Machine-learning estimates, not calculations

- Pt(001) on a baryte-type BaSO₄(100) substrate: estimated r2SCAN+rVV10 (remark: this method failed a lab check: a work of adhesion's change between two substrates) work of separation W_sep 0.5 J/m^2
- P4₂/mnm RuO₂(101)/P4̄2₁m BaTe₃(100) interface: estimated r2SCAN+rVV10 (remark: this method failed a lab check: work of separation) work of separation W_sep 0.9 J/m^2
- Cmcm ZrGe2(010) on Pnma NaMgF3(101): estimated r2SCAN+rVV10 (remark: this method failed a lab check: work of separation) work of separation W_sep 1.1 J/m^2
- Ni(001) on a MnP-type PdSi(111) substrate: estimated r2SCAN+rVV10 (remark: this method has passed no lab check, and failed one on pairs that react) work of separation W_sep 4.2 J/m^2
- P3̄m1 TiTe₂(0001)/Cmcm Fe₃Al₂Si₄(010) interface: estimated r2SCAN+rVV10 work of separation W_sep 0.9 J/m^2
- Pm3̄m LaPd₃(110)/P6₃/m Nb₃Te₄(101̄0) interface: estimated r2SCAN+rVV10 work of separation W_sep 1.9 J/m^2
- Ni(001) on HfO2(111) (baddeleyite structure): estimated r2SCAN+rVV10 (remark: this method failed a lab check: a work of adhesion's change between two substrates) work of separation W_sep 1.7 J/m^2
- Pm3̄m KHgF₃(110)/R3̄m Ca₂PI(101̄4) interface: estimated r2SCAN+rVV10 work of separation W_sep 1.5 J/m^2
- R-3m Ba3Nb2O8(01-12) on Pnnm FeAs2(001): estimated r2SCAN+rVV10 work of separation W_sep 0.9 J/m^2
- P2₁/m ZrSe₃(001)/R3̄m Ba₃P₂O₈(0001) interface: estimated r2SCAN+rVV10 work of separation W_sep 0.3 J/m^2
- P6₃/mmc WSe₂(0001)/P4/nmm BaHI(001) interface: estimated r2SCAN+rVV10 work of separation W_sep 0.2 J/m^2
- F-43m ZnTe(110) on F-43m SiGe(110): estimated r2SCAN+rVV10 work of separation W_sep 1.1 J/m^2
- P4/mmm K₂PtCl₄(001)/Fm3̄m RbBr(100) interface: estimated r2SCAN+rVV10 work of separation W_sep 0.2 J/m^2
- P-3m1 Sc2C(0001) on P-3m1 CaZn2As2(0001): estimated r2SCAN+rVV10 (remark: this method failed a lab check: work of separation) work of separation W_sep 2.1 J/m^2
- Sr(111) on a CuAl2-type Ni₂B(101) substrate: estimated r2SCAN+rVV10 (remark: this method has passed no lab check, and failed one on pairs that react) work of separation W_sep 2.7 J/m^2
- P-62m CaAgP(0001) on Fm-3m Rb2PtCl6(111): estimated r2SCAN+rVV10 work of separation W_sep 0.9 J/m^2